CaYAgTe₃ (space group P2₁/m, #11) (at a temperature of 300 K) was studied in ML-r²SCAN+rVV10, where its median free path ℓ of the phonons that carry heat equals 22.5 nm. Within ML-r²SCAN+rVV10, PdBF₆ (space group R3, #146) (at a temperature of 300 K) is found to have a median free path ℓ of the phonons that carry heat of 17.8 nm. Within ML-r²SCAN+rVV10, La₃NiGeSe₇ (space group P6₃, #173) (at a temperature of 300 K) is found to have a median free path ℓ of the phonons that carry heat of 31.0 nm. Within ML-r²SCAN+U, Sr2LaCo3O8 (space group Pbcm) (at 300 K) is found to have a median free path ℓ of the phonons that carry heat of 18.1 nm. Al2Cr3Sn5F35 (space group P-4) (at 300 K) was studied in ML-r²SCAN+U, where its median free path ℓ of the phonons that carry heat equals 17.9 nm. CdZnSi₂P₄ (space group I-4, #82) (at a temperature of 300 K) was studied in ML-r2SCAN, where its median free path ℓ of the phonons that carry heat equals 413 nm. Within ML-r²SCAN+U, AlVPo₂O₈ (space group Cm, #8) (at a temperature of 300 K) is found to have a median free path ℓ of the phonons that carry heat of 8.7 nm. Within ML-r²SCAN+U, BaCr(AsO₄)₂ (space group C2/m, #12) (at a temperature of 300 K) is found to have a median free path ℓ of the phonons that carry heat of 3.62 nm.